# A fitted model's guesses for possibly hypothetical materials

We ran ML-r2SCAN meta-GGA on amorphous Al84Ge16 oxide (remark: a learned potential made the glass) and found that its static dielectric constant is 8.9. We ran ML-r2SCAN meta-GGA on amorphous Bi0.66Nb0.22Si0.12O1.78 (remark: a learned potential made the glass) and found that its static dielectric constant is 25.6. We ran ML-r2SCAN meta-GGA on amorphous Si71B29 oxynitride with 62% N (remark: a learned potential made the glass) and found that its static dielectric constant is 6.09. When glassy SnO2–Ga2O3–ZnO (59.2 mol% SnO2, 18.3 mol% Ga2O3, 22.5 mol% ZnO) is calculated with ML-r2SCAN meta-GGA (remark: a learned potential made the glass), the static dielectric constant is 13.8. We ran ML-r2SCAN meta-GGA on amorphous Ta0.97Sn0.03OxNy (N/(N+O) = 0.5) (remark: a learned potential made the glass) and found that its static dielectric constant is 25.9. When amorphous Ti54Ba34Zr12 oxide is calculated with ML-r2SCAN meta-GGA (remark: a learned potential made the glass), the static dielectric constant is 18.6. When amorphous La0.51Si0.25B0.17Ba0.07O1.59 is calculated with ML-r2SCAN meta-GGA (remark: a learned potential made the glass), the static dielectric constant is 15.6. We ran ML-r2SCAN meta-GGA on amorphous Si54Ni40Zr6 oxide (remark: a learned potential made the glass) and found that its static dielectric constant is 6.67. We ran ML-r2SCAN meta-GGA on amorphous Ge49S39Si12 (remark: a learned potential made the glass) and found that its static dielectric constant is 15.2. When amorphous Sn0.35Zn0.32Zr0.2Hf0.13O1.68 is calculated with ML-r2SCAN meta-GGA (remark: a learned potential made the glass), the static dielectric constant is 17.0. When amorphous Nb0.51Zr0.49O2.255 is calculated with ML-r2SCAN meta-GGA (remark: a learned potential made the glass), the static dielectric constant is 23.5. When amorphous Si0.62B0.31Ti0.07O1.845 is calculated with ML-r2SCAN meta-GGA (remark: a learned potential made the glass), the static dielectric constant is 3.98.